Surrogate-model predictions

[surrogate HSE06] monoclinic HfO2, boron interstitial migration, singly negative: migration barrier = 2.01 eV
[ML-estimated HSE06] MgO (space group Fm-3m), Na on Mg's site next to Se on O's site (remark: shallow levels aren't counted): (4+/3+) CTL above the VBM = 0.08 eV
[ML-predicted HSE06] α-quartz GeO2, Cu_i-H_i pair: pair binding energy (Fermi energy at mid-gap, isolated defects minus complex) = -0.58 eV
[ML-estimated HSE06] zinc-blende InP (space group F-43m), As on In's site next to As on In's site: pair binding energy ((As_In-As_In)^{×} from As_In^{×} + As_In^{×}, isolated defects minus complex) = 0.36 eV
[ML-HSE06] CuAu-I ordered InGaAs2 (space group P-4m2), F on As's site next to interstitial K, an ordered alloy: pair binding energy (Fermi energy at the conduction band edge, isolated defects minus complex) = 0.52 eV
[ML-HSE06] ceria (CeO2) (space group Fm-3m), complex formed by substitutional silver on the cerium site and substitutional germanium on the cerium site: pair binding energy ((Ag_Ce-Ge_Ce)′′ from Ag_Ce′′ + Ge_Ce^{×}, isolated defects minus complex) = 0.56 eV
[ML-estimated r2SCAN] GaSb, titanium interstitial migration, doubly positive: migration barrier = 1.26 eV
[estimated HSE06] alpha-quartz SiO2 (space group P3221), interstitial Li next to interstitial O: pair binding energy (Fermi energy at mid-gap, isolated defects minus complex) = 2.14 eV
[estimated HSE06] monoclinic Ga2O3, Fe_Ga-Cl_i pair (remark: shallow levels aren't counted): (+/0) CTL above the VBM = 2.54 eV
[ML-predicted HSE06] HfZrO4 (space group Pc), Fe_Hf-Sr_Zr pair, alloy in an ordered configuration: pair binding energy ((Fe_Hf-Sr_Zr)^{•} from Fe_Hf^{•} + Sr_Zr^{×}, isolated defects minus complex) = 0.73 eV
[estimated HSE06] 4H-SiC (space group P63mc), F on C's site next to interstitial Co: pair binding energy (neutral defects, isolated defects minus complex) = 2.41 eV
[ML-HSE06] zinc-blende GaP (space group F-43m), vacancy of Ga next to interstitial Ni: pair binding energy ((V_Ga-Ni_i)′′ from V_Ga′′ + Ni_i^{×}, isolated defects minus complex) = 1.66 eV
[ML-predicted HSE06] 2H-WSe2, Li_W-Ti_W pair: pair binding energy (neutral defects, isolated defects minus complex) = 0.95 eV
[ML-estimated HSE06] hafnon (HfSiO4), C_Hf-O_Hf pair (remark: shallow levels aren't counted): (2+/+) CTL above the VBM = 1.09 eV
[ML-estimated HSE06] C (space group Fd-3m), interstitial Cr next to interstitial Mn (remark: shallow levels aren't counted): (+/0) CTL above the VBM = 3.71 eV
[ML-estimated HSE06] GaN (space group P63mc), Ru migration by the interstitial mechanism, wurtzite, charge +3: migration barrier = 2.12 eV